Estimates, from a fitted model

# ML-estimated optical refractive index; ML-estimated energy gap [eV]; ML-estimated bulk modulus K [GPa]
Lu₁₂GeO₂₀: 1.96 5.68 162
Ir3F7: 2.13 1.91 84
Cd₂CBr₂O₃: 1.85 4.13 34.1
GaO₈Si₂N: 1.51 5.29 38.6
Ge₃Cu₃Ga₂O₁₂: 1.96 3.08 138
P6₃mc Ca₀.₀₀₃₅Mg₀.₀₃₁₅Zr₀.₀₃₅Al₀.₉₃N: 2.17 5.64 192
CoH₅Tl₃ClO₅: 1.94 2.65 30.6
K₄VNO₃: 1.79 2.66 37.2
P2₁/c La₂CuSnO₆: 2.18 1.94 142
BaCrTe₄: 3.49 0.27 32.3
NaMnS4: 2.36 2.05 29.0
Ag2Sr2W3O12: 2.10 3.28 76
CoO6RhY2: 2.19 0.87 172
Tl₃SbSe₃: 3.60 1.26 19.2
Nd₃La₅O₁₂: 2.08 4.96 124
Y₂GeB₂O₈: 1.84 6.09 183
InSbO3: 2.17 3.09 59
Pr₂ZrBe₂P₂O₄: 2.70 1.77 112
Na₃CoP₂O₈: 1.63 3.21 66
Zn₀.₉₈₆Te₀.₇₅₅La₀.₀₂₅₉Sb₀.₂₃₃₁: 3.12 1.44 49.3
GaCoF₅: 1.48 4.94 52
Cs₃Bi₁.₆₇Ru₀.₃₃Br₉: 2.09 1.79 12.2
LiSi₄TeH₅O₁₀: 1.63 4.98 37.4
Mg4Tl3O7: 2.28 2.34 106